Estimates for ideal, clean interfaces

tetragonal PdHg(110) on top of cubic VTc(111)
functional: ML-estimated r2SCAN+rVV10
work of interfacial separation: 3.01 J m⁻²

cubic Ag(110) on top of rhombohedral KSmS₂(0001)
functional: ML-estimated r2SCAN+rVV10
remark: this method failed a lab check: work of separation
work of interfacial separation: 0.28 J m⁻²

hexagonal Tb(101̄1) on top of orthorhombic ZnGeN₂(100)
functional: ML-estimated r2SCAN+rVV10
remark: this method failed a lab check: work of separation
work of interfacial separation: 3.21 J m⁻²

monoclinic MoTe₂(001) on top of monoclinic BaBiO₃(111)
functional: ML-estimated r2SCAN+rVV10
remark: this method failed a lab check: work of separation
work of interfacial separation: 0.5 J m⁻²

cubic LaPd₃(111) on top of cubic Ir(111)
functional: ML-estimated r2SCAN+rVV10
work of interfacial separation: 3.47 J m⁻²

Zn(0001) on an α-cristobalite-type SiO₂(111) substrate
functional: ML-estimated r2SCAN+rVV10
remark: this method failed a lab check: a work of adhesion's change between two substrates
work of separation (WoS): 0.35 J m⁻²

orthorhombic NiGe(011) on top of orthorhombic Ru₅Si₃(010)
functional: ML-estimated r2SCAN+rVV10
work of interfacial separation: 3 J m⁻²

tetragonal VNi₃(001) on top of cubic RuAl(110)
functional: ML-estimated r2SCAN+rVV10
work of interfacial separation: 5.09 J m⁻²

TiSi₂(111) (Fddd) on top of rhombohedral Sr₂NBr(101̄4)
functional: ML-estimated r2SCAN+rVV10
remark: this method failed a lab check: work of separation
work of interfacial separation: 1.42 J m⁻²

Pm-3m TbHg(110) on P6/mmm BaAg5(11-21)
functional: ML-estimated r2SCAN+rVV10
work of interfacial separation: 1.8 J m⁻²

hexagonal BeO(0001)A on top of cubic CdTe(111)B
functional: ML-estimated r2SCAN+rVV10
work of interfacial separation: 0.66 J m⁻²

cubic ScRh₃(100) on top of orthorhombic CaZrO₃(010)
functional: ML-estimated r2SCAN+rVV10
remark: this method failed a lab check: work of separation
work of interfacial separation: 2.26 J m⁻²

tetragonal GeO₂(100) on top of orthorhombic K₂S₃(110)
functional: ML-estimated r2SCAN+rVV10
work of interfacial separation: 0.38 J m⁻²

Im-3m Li(100) on R-3m LiPb(10-11)
functional: ML-estimated r2SCAN+rVV10
work of interfacial separation: 1.72 J m⁻²

Hf(0001) on a HfGeO₄(112) substrate
functional: ML-estimated r2SCAN+rVV10
remark: this method failed a lab check: a work of adhesion's change between two substrates
work of separation (WoS): 3.42 J m⁻²

hexagonal AuSn(0001) on top of hexagonal CoSn(101̄0)
functional: ML-estimated r2SCAN+rVV10
work of interfacial separation: 2.46 J m⁻²

Cd(0001) on a V-terminated V₃Si(001) substrate
functional: ML-estimated r2SCAN+rVV10
remark: this method has passed no lab check, and failed one on pairs that react
work of separation (WoS): 2.25 J m⁻²

cubic CoSi₂(110) on top of cubic LaCd(100)
functional: ML-estimated r2SCAN+rVV10
work of interfacial separation: 3.12 J m⁻²

tetragonal CdAs₂(100) on top of rhombohedral CaGa₂As₂(101̄4)
functional: ML-estimated r2SCAN+rVV10
work of interfacial separation: 0.81 J m⁻²

cubic Cs(100) on top of cubic Cu₃TaTe₄(100)
functional: ML-estimated r2SCAN+rVV10
remark: this method failed a lab check: work of separation
work of interfacial separation: 0.89 J m⁻²

hexagonal AuSn(0001) on top of cubic NbN(100)
functional: ML-estimated r2SCAN+rVV10
work of interfacial separation: 1.4 J m⁻²

P4/mbm YB4(001) on Fd-3m C(100)
functional: ML-estimated r2SCAN+rVV10
remark: this method failed a lab check: work of separation
work of interfacial separation: 3.69 J m⁻²

cubic Ir₂P(100) on top of hexagonal WSe₂(0001)
functional: ML-estimated r2SCAN+rVV10
remark: this method failed a lab check: work of separation
work of interfacial separation: 1.72 J m⁻²

P6/mmm MgB2(10-11) on P63/mmc Ho(10-10)
functional: ML-estimated r2SCAN+rVV10
work of interfacial separation: 2.84 J m⁻²

tetragonal KrF₂(112) on top of orthorhombic Sr₂SnS₄(010)
functional: ML-estimated r2SCAN+rVV10
work of interfacial separation: 1.42 J m⁻²

F-43m GaP(100) on P4/nmm BiOBr(001)
functional: ML-estimated r2SCAN+rVV10
work of interfacial separation: 0.37 J m⁻²

orthorhombic Cu₃Sn(100) on top of tetragonal TaRu(110)
functional: ML-estimated r2SCAN+rVV10
work of interfacial separation: 3.41 J m⁻²

Fm-3m ThN(100) on Pm-3m YZn(110)
functional: ML-estimated r2SCAN+rVV10
work of interfacial separation: 1.72 J m⁻²

Fm-3m Pt(100) on P4/mmm FeNi(100)
functional: ML-estimated r2SCAN+rVV10
work of interfacial separation: 5.33 J m⁻²

rhombohedral NiS(022̄1) on top of cubic YN(100)
functional: ML-estimated r2SCAN+rVV10
remark: this method failed a lab check: work of separation
work of interfacial separation: 1.36 J m⁻²

tetragonal ScPO₄(100) on top of tetragonal GeO₂(110)
functional: ML-estimated r2SCAN+rVV10
work of interfacial separation: 0.34 J m⁻²

cubic YP(100) on top of cubic ZnSe₂(100)
functional: ML-estimated r2SCAN+rVV10
remark: this method failed a lab check: work of separation
work of interfacial separation: 0.77 J m⁻²